Ac1 Hf2 In2 Pt2 Ta1 (P2)
functional: ML-r²SCAN
interband imaginary permittivity ε″ at 1.25 eV: 23.9

N1 V3 (Cmcm)
functional: ML-r²SCAN
interband imaginary permittivity ε″ at 1.25 eV: 38.1

ordered Ba0.5Sr0.5Mg0.5Zn1.5Ge2 (P2)
functional: ML-r²SCAN
interband imaginary permittivity ε″ at 1.25 eV: 15.4

Mg3 Pt1 Zn2 (P-3m1)
functional: ML-r²SCAN
interband imaginary permittivity ε″ at 1.25 eV: 41.4

As1 Ni1 Se1 (P2_1/c)
functional: ML-r²SCAN
interband imaginary permittivity ε″ at 1.25 eV: 20.5

LaBi2F11 (I41md)
functional: ML-r²SCAN
interband imaginary permittivity ε″ at 1.25 eV: 0.586

Nb2Ga5P2Ir6Pd (P2/m)
functional: ML-r²SCAN
interband imaginary permittivity ε″ at 1.25 eV: 27.3

SrAg2SnGe (I4mm)
functional: ML-r²SCAN
interband imaginary permittivity ε″ at 1.25 eV: 9.5